The following values are all machine-learning estimates of the named functional's results, rather than calculations or measurements. Some random noise has been added.

For a system consisting of In on Ge's site next to S on Ge's site in zinc-blende SiGe (F-43m, an ordered alloy), the ML-estimated HSE06 binding energy (positive if they attract) (between neutral defects) is 1.2 eV.
Next is a monovacancy with two N substituted in its first shell in elemental silicon-I after capturing one vanadium atom in an interstitial position (remark: all defects neutral), where ML-estimated HSE06 puts the binding energy of the added interstitial at 2.50 eV.
Modelling a dopant-vacancy complex of composition BSb3V in Ge with ML-estimated HSE06, one finds that the total neutral-cluster binding energy is 4.78 eV.
In ML-estimated HSE06, the interstitial detachment energy (cost of moving the added interstitial far from the cluster, all species neutral) associated with interstitial Pd held at a vacancy with three Ge on neighbouring lattice sites in diamond cubic Si (Fd-3m) is 3.1 eV.
The pairing energy for neutral pair from neutral constituents (positive if bound) obtained with ML-estimated HSE06 for a S–Y defect pair (S_i–Y_Ge) in diamond-cubic Ge (Fd-3m) is about 2.09 eV.
Note on a Ni–B defect pair (Niᵢ–B_Ge) in germanium: binding energy of the complex (neutral pair from neutral constituents, positive means attraction) with ML-estimated HSE06 is 1.13 eV.
According to ML-estimated HSE06, the association energy for neutral pair from neutral constituents (energy released on pairing) for Mn at a substitutional site next to a W interstitial defect in diamond cubic silicon (Fd-3m, cubic) equals 2.5 eV.
Result for Au at an interstitial site added to a vacancy with three Si on neighbouring lattice sites in diamond-cubic germanium, ML-estimated HSE06 level, incremental binding energy (separate cluster and interstitial minus the combined complex, all neutral): 5.0 eV.
We consider F on Si's site next to interstitial Nb in diamond cubic Si (Fd-3m), for which the ML-estimated HSE06 pair binding energy for neutral defects (positive means attraction) is 2.5 eV.
Method: ML-estimated HSE06; property: incremental binding energy (separate cluster and interstitial minus the combined complex, all neutral); structure: diamond-cubic Ge (Fd-3m) containing one Na atom in an interstitial position attached to the BiV cluster; value: about 1.4 eV.
This section concerns Fe on Si's site next to interstitial Co in diamond cubic Si (Fd-3m), whose complex binding energy for neutral defects (positive means attraction) in ML-estimated HSE06 is 1.8 eV.
Density functional theory with ML-estimated HSE06 puts the incremental interstitial binding energy for an interstitial Ni atom added to the vacancy-dopant cluster Sn2V in diamond-cubic germanium (Fd-3m, No. 227) (remark: all defects neutral) at 2.5 eV.
In this work, the pairing energy for neutral pair from neutral constituents (positive if bound) for the (Sc<sub>Ge</sub> + Sr<sub>Ge</sub>) complex in zinc-blende SiGe (long-range-ordered alloy) at the ML-estimated HSE06 level is 0.85 eV.
When a single N interstitial added to a cluster of two C substituted next to a vacancy in α-germanium is treated with ML-estimated HSE06, the attachment energy (one extra neutral interstitial joining a neutral cluster, positive if bound) is about 3.9 eV.
ML-estimated HSE06 | the As2V cluster in diamond cubic Si after capturing an extra Mn atom between lattice sites | capture energy (drop in energy on adding one neutral interstitial to the neutral cluster) | 2.7 eV
The ML-estimated HSE06 result for the binding energy (positive if they attract) (between neutral defects) of a substitutional rhenium impurity paired with interstitial scandium in Si-I is about 1.8 eV.
System: the Mo_i defect bound to a monovacancy with two Al substituted in its first shell in diamond-cubic Ge; functional: ML-estimated HSE06; trap binding energy (last interstitial only, all species neutral, positive if trapped): about 2.4 eV.
